crystal; space group; theory; intrinsic resistivity at 300 K [μΩ·cm]
cubic SrNiZn₃; Pm-3m; ML-r²SCAN; 24